Values estimated by a neural network for real and hypothetical materials (not calculations).

Within ML-r²SCAN+rVV10, I4/mmm In(101) on R-3 In6WO12(12-3-1) is found to have a shortest distance across of 2.14 Å.
Within ML-r²SCAN+rVV10, P63/mmc Co(0001) on F-43m InAs(111)A, fit 3 is found to have a shortest distance across of 2.35 Å.
Pm-3m TmTl(110) on P63/mmc InSe(0001) was studied in ML-r²SCAN+rVV10, where its shortest distance across equals 2.73 Å.
Within ML-r²SCAN+rVV10, a PdTe<sub>2</sub>(0001)/MgF<sub>2</sub>(100) junction is found to have a shortest distance across of 3.12 Å.
Within ML-r²SCAN+rVV10, a RbNdSe<sub>2</sub>(0001)/SrZn<sub>2</sub>P<sub>2</sub>(10-11) junction is found to have a shortest distance across of 3.25 Å.
Within ML-r²SCAN+rVV10, P42/m La2Pd2O5(100) on Pnma Sn2S3(101), fit 2 is found to have a shortest distance across of 2.10 Å.
Within ML-r²SCAN+rVV10, a BaO<sub>2</sub>(001)/As<sub>2</sub>Te<sub>3</sub>(001) junction, coincidence cell 2 is found to have a shortest distance across of 2.74 Å.
Within ML-r²SCAN+rVV10, a VNi<sub>3</sub>(101)/ZrW<sub>2</sub>(111) junction is found to have a shortest distance across of 2.44 Å.
a CaTe(100)/ScB<sub>2</sub>(10-11) junction, coincidence cell 3 was studied in ML-r²SCAN+rVV10, where its shortest distance across equals 2.47 Å.
a Li<sub>2</sub>ZrF<sub>6</sub>(10-11)/ThRh<sub>3</sub>(100) junction was studied in ML-r²SCAN+rVV10, where its shortest distance across equals 2.33 Å.
Within ML-r²SCAN+rVV10, a LaRu<sub>2</sub>(111)/CoGe<sub>2</sub>(110) junction is found to have a shortest distance across of 2.37 Å.
Within ML-r²SCAN+rVV10, Pm-3m RuAl(100) on P213 CoSi(100) is found to have a shortest distance across of 2.25 Å.
Within ML-r²SCAN+rVV10, an Al(111)/SrAgP(10-10) junction, coincidence cell 2 is found to have a shortest distance across of 2.42 Å.
Within ML-r²SCAN+rVV10, a Bi(01-12)/MgO(100) junction is found to have a shortest distance across of 3.29 Å.
Within ML-r²SCAN+rVV10, P4/nmm HfSiS(001) on R-3c LaCuO3(01-12) is found to have a shortest distance across of 1.87 Å.
Within ML-r²SCAN+rVV10, a PrMg<sub>2</sub>(111)/BaZnO<sub>2</sub>(0001) junction, coincidence cell 2 is found to have a shortest distance across of 2.03 Å.
a TiO<sub>2</sub>(110) [P4<sub>2</sub>/mnm]/NiSi<sub>2</sub>(111) junction was studied in ML-r²SCAN+rVV10, where its shortest distance across equals 1.69 Å.
a RuGa<sub>2</sub>(111)/hexagonal MoTe<sub>2</sub>(0001) junction was studied in ML-r²SCAN+rVV10, where its shortest distance across equals 2.71 Å.
P63/mmc Hf2S(10-12) on P42/mnm GeO2(110) was studied in ML-r²SCAN+rVV10, where its shortest distance across equals 2.05 Å.
Within ML-r²SCAN+rVV10, a Ta<sub>2</sub>Se<sub>3</sub>(10-1)/LaCuOSe(102) junction is found to have a shortest distance across of 2.31 Å.
Within ML-r²SCAN+rVV10, a PdGa(110)/Sc<sub>2</sub>AsP(100) [P-4m2] [zincblende (110)] junction is found to have a shortest distance across of 2.39 Å.
Within ML-r²SCAN+rVV10, a KErTe<sub>2</sub>(10-14)/SiO<sub>2</sub>(100) [P4<sub>1</sub>2<sub>1</sub>2] junction is found to have a shortest distance across of 2.13 Å.
Within ML-r²SCAN+rVV10, a Zr<sub>3</sub>GeO<sub>8</sub>(103)/AlAs(110) junction is found to have a shortest distance across of 1.76 Å.
I4/mmm Pt2Si(101) on P21/c Bi2O3(10-1) was studied in ML-r²SCAN+rVV10, where its shortest distance across equals 1.91 Å.
Within ML-r²SCAN+rVV10, a TiSi(001)/Co<sub>2</sub>MnGa(111) junction is found to have a shortest distance across of 2.18 Å.
a TaS<sub>2</sub>(0001)/ZrB<sub>12</sub>(111) junction, coincidence cell 3 was studied in ML-r²SCAN+rVV10, where its shortest distance across equals 1.92 Å.
Within ML-r²SCAN+rVV10, a Cu(110)/IrF<sub>3</sub>(01-12) junction is found to have a shortest distance across of 1.99 Å.
Pm-3m RuAl(100) on Fm-3m Ni(111) was studied in ML-r²SCAN+rVV10, where its shortest distance across equals 2.34 Å.
a TmMg(110)/Na<sub>3</sub>OCl(110) junction was studied in ML-r²SCAN+rVV10, where its shortest distance across equals 2.07 Å.
Within ML-r²SCAN+rVV10, a cubic TaN(100)/YIr<sub>2</sub>(110) junction is found to have a shortest distance across of 2.19 Å.
a MgO<sub>2</sub>H<sub>2</sub>(0001)/InSb(110) junction was studied in ML-r²SCAN+rVV10, where its shortest distance across equals 2.79 Å.
a NdPO<sub>4</sub>(010)/Si(100) junction, coincidence cell 3 was studied in ML-r²SCAN+rVV10, where its shortest distance across equals 1.78 Å.